# Learned estimates of DFT results for possibly hypothetical materials (not simulated directly)

Compound & Symmetry & Case & Theory & Remark & ε(+/0) − Ev [eV] \\
\hline
Sr3MgSb2O9 & P-3m1, no. 164 & interstitial hydrogen atom & ML-DD-RSH-CAM & further charges may be stable & 4.6 \\
scandium tantalate & P2/c, no. 13 & antisite tantalum on the scandium sublattice & ML-r2SCAN with HSE06 band edges & further charges may be stable & 5.0 \\
Mg5SeS4 & I4/mmm & Tm on Mg's site & ML-r2SCAN with HSE06 band edges & further charges may be stable; 4f levels left out & 3.5 \\
arsenic trioxide & Fd-3m, no. 227 & native arsenic interstitial & ML-HSE06 & further charges may be stable & 2.7 \\
Hg2MgS3 & Cc, no. 9 & sulfur vacancy & ML-HSE06 & further charges may be stable & 1.3 \\
Zr3In6S3N2O9 & P21/m, no. 11 & sulfur vacancy & ML-DD-RSH-CAM & further charges may be stable & 2.1 \\
Cu2ZnGeSe4 & I-42m & Sb on Ge's site & ML-HSE06 & further charges may be stable & 0.6 \\
BaSnS3 & Pnma, no. 62 & dysprosium substitutional on barium & ML-HSE06 & further charges may be stable; 4f levels left out & 1.7 \\
CuPt2S4 & P2/m, no. 10 & fluorine substitutional on sulfur & ML-r2SCAN with HSE06 band edges & further charges may be stable & 0.8 \\
silica & I-42d, no. 122 & interstitial hydrogen atom & ML-HSE06 & further charges may be stable & 5.0 \\
CaFe2O4-type strontium indate & - & nitrogen substitutional on oxygen & ML-r2SCAN with HSE06 band edges & further charges may be stable & 1.0 \\
LuCuS2 & Pnma, no. 62 & native lutetium interstitial & ML-r2SCAN with HSE06 band edges & further charges may be stable & 2.5 \\
TeS4O14 & P21/c & F on O's site & ML-HSE06 & further charges may be stable & 2.9 \\
La3Cu4ScO8 & P63/mmc & La vacancy & ML-r2SCAN with HSE06 band edges & further charges may be stable & 0.5 \\
Er2MgSe4 & Fd-3m, no. 227 & chromium substitutional on magnesium & ML-r2SCAN+rVV10 with HSE06 band edges & further charges may be stable; 4f levels left out & 0.7 \\
AuInZrS4 & Imma & Zr on In's site & ML-DD-RSH-CAM & further charges may be stable & 1.2 \\